Approximate values from a learned model for known or invented materials:

At the ML model of the study of adsorption in HSE06+D4 (starting from r2SCAN's structures) level, a (103) slab of Ge$_{2}$LaPd$_{2}$ (I4/mmm) shows an adsorption energy of COOH by HSE06+D4 of -1.39 eV.
According to ML-RPBE, a (010) slab of C$_{4}$H$_{6}$N$_{8}$O$_{4}$ (Fdd2) has an adsorption energy of N by RPBE of 2.28 eV.
At the ML model of the study of adsorption in HSE06 (starting from r2SCAN's structures) level, a (111) slab of PtSi$_{2}$Zr$_{2}$ (C2/m) shows an adsorption energy of O by HSE06 of -1.87 eV.
According to ML-r²SCAN, a (0001) slab of AgBi$_{3}$ (R$\bar{3}$m) has an adsorption energy of OOH by r2SCAN of 3.87 eV.